Machine-learning estimates, not calculations

Calculations on the nearest-neighbour pair of Br on the O sublattice and one Al atom in place of a host Hf atom in polar orthorhombic HfO2 with estimated HSE06 (remark: shallow levels aren't counted) yield a ε(+2/0) above the valence band maximum of 1.04 eV.
With surrogate HSE06, we obtain for a nearest-neighbor pair of a Li_i interstitial and an extra, interstitial chlorine atom in germanium (remark: shallow levels aren't counted) an energy of the +2/+1 transition above the valence band top of 0.37 eV.
Calculations on the 1NN complex of Li occupying one Al site with the N-on-O substitution in α-Al2O3 with ML-estimated HSE06 (remark: shallow levels aren't counted) yield a ε(+3/+2) above the valence band maximum of 1.08 eV.
Calculations on Hf on Ge's site next to interstitial vanadium (V, which isn't a vacancy) in α-quartz GeO2 (P3121) with estimated HSE06 hybrid DFT (remark: shallow levels aren't counted) yield an ε(2+/+) − E_v of 3.08 eV.
Calculations on O at a site normally held by La adjacent to Ag at a site normally held by Al in rhombohedral LaAlO3 with surrogate HSE06 (remark: shallow levels aren't counted) yield a thermodynamic -1/-2 level above the valence band of 2.61 eV.
With ML-predicted HSE06, we obtain for Sc substituting for Zn paired with Sn in place of one Zn atom in wurtzite ZnO (P63mc) (remark: shallow levels aren't counted) a +2/+1 level, VBM-referenced of 2.03 eV.
With estimated HSE06, we obtain for Ga on F's site next to Ta on Ca's site in fluorite CaF2 (remark: shallow levels aren't counted) a transition level above valence band (+5/+3) of 3.4 eV.
With ML-estimated HSE06, we obtain for P on Si's site next to Sb on C's site in 4H-SiC (P63mc) (remark: shallow levels aren't counted) a E(+2/0) − E_VBM of 2.64 eV.
Calculations on B on Ge's site next to O on Si's site in zinc-blende SiGe (an ordered alloy) with ML-estimated HSE06 (remark: shallow levels aren't counted) yield a ε(0/-1) above the valence band maximum of 0.75 eV.
Calculations on Ca on Ga's site next to Mo on Ga's site in zinc-blende GaAs with ML-HSE06 (remark: shallow levels aren't counted) yield a position of the 0/-1 level above the VBM of 1.03 eV.
With ML-predicted HSE06, we obtain for Re occupying one W site and a single Ti atom replacing W side by side in 2H-WS2 (remark: shallow levels aren't counted) a transition level above valence band (0/-1) of 0.19 eV.
Calculations on a single B atom replacing Ga and Nb on the Ga sublattice on neighbouring sites in wurtzite GaN (P63mc) with ML-predicted HSE06 (remark: shallow levels aren't counted) yield a E(+1/0) − E_VBM of 2.65 eV.
With surrogate HSE06, we obtain for N on B's site next to interstitial vanadium (V, which isn't a vacancy) in h-BN (P63/mmc) (remark: shallow levels aren't counted) a (+2/+1) CTL above the VBM of 0.71 eV.
With surrogate HSE06, we obtain for Sb on the Zr sublattice directly beside the C_O substitutional defect in monoclinic ZrO2 (P21/c) (remark: shallow levels aren't counted) a transition level above valence band (-1/-3) of 4.52 eV.
With surrogate HSE06, we obtain for the 1NN complex of C at a site normally held by S with the Be-on-Mo substitution in 2H-MoS2 (remark: shallow levels aren't counted) a +1/0 thermodynamic level (from VBM) of 0.12 eV.
Calculations on Cl on N's site next to P on Si's site in orthorhombic Si2N2O with ML-HSE06 (remark: shallow levels aren't counted) yield a thermodynamic +1/-1 level above the valence band of 4.4 eV.
With ML-estimated HSE06, we obtain for the C_O-Re_Si pair in α-quartz SiO2 (P3221) (remark: shallow levels aren't counted) a +2/+1 level, VBM-referenced of 1.18 eV.
With surrogate HSE06, we obtain for a complex of W substituting for Ga and a N interstitial in β-Ga2O3 (remark: shallow levels aren't counted) a transition level above valence band (+2/+1) of 2.45 eV.
With ML-predicted HSE06, we obtain for the C_O substitutional defect and substitutional Nb on the In site side by side in bixbyite In2O3 (remark: shallow levels aren't counted) a transition level above valence band (+6/+4) of 1.49 eV.
With ML-HSE06, we obtain for the S_O-Zr_Y complex in cubic Y2O3 (Ia-3) (remark: shallow levels aren't counted) a transition level above valence band (+1/0) of 4.89 eV.
With ML-estimated HSE06, we obtain for In on the Ti site next to a vacancy on the Ti site in rutile TiO2 (remark: shallow levels aren't counted) a transition level above valence band (-1/-5) of 1.16 eV.
Calculations on a carbon atom occupying an indium site next to oxygen replacing a phosphorus atom in zinc-blende InP with ML-estimated HSE06 (remark: shallow levels aren't counted) yield a transition level above valence band (+2/+1) of 0.82 eV.
With estimated HSE06, we obtain for the F_As-Be_i pair in zinc-blende BAs (remark: shallow levels aren't counted) a +1/0 ionization level above the VBM of 0.75 eV.
Calculations on a complex of one Ag atom in place of a host Si atom and substitutional Al on the Si site at nearest-neighbour separation in Si-I with ML-HSE06 (remark: shallow levels aren't counted) yield a thermodynamic 0/-1 level above the valence band of 0.62 eV.